# Neural-network predictions for known or invented materials (not calculations)

ML-DD-RSH-CAM predicts that an aluminum-on-antimony antisite defect (Al_Sb) in Cs6AlSb3 in No. 194 (remark: further charges may be stable) has a (0/1-) CTL above the VBM of 1.15 eV. ML-HSE predicts that FeScNbO6 in No. 56 has an ε∞ of 6.07. ML-r2SCAN with hybrid band edges gives an a-Be0.6La0.4O1.5 gate dielectric on 4H-SiC (remark: a learned potential made the glass; this method failed a lab check) an Ec(insulator) - Ec(semiconductor) of 1.09 eV. ML-r2SCAN+rVV10 with HSE06 band edges gives Mg(0001) on CuAlO2(01−12) (delafossite structure) a ΦBn of 1.27 eV. an ML model of a dielectric-dependent hybrid+SOC predicts that SrHfO3/SrSnO3 on PbHfO3(001) (remark: this method failed a lab check) has an Ev(first layer) - Ev(second layer) of 0.10 eV. ML-r2SCAN+rVV10 gives OsAl2(001) (I4/mmm) on top of GeSe(100) (Pnma) (remark: this method failed a lab check) an ideal work of separation of 1.38 J/m². ML-r2SCAN+rVV10 with HSE06 band edges predicts that Cu(001) on NaF(110) (rock salt structure) has a ΦBn of 3.41 eV. ML-r²SCAN gives amorphous Sb66As5Se29 (remark: a learned potential made the glass) a static dielectric constant ε0 of 41.3.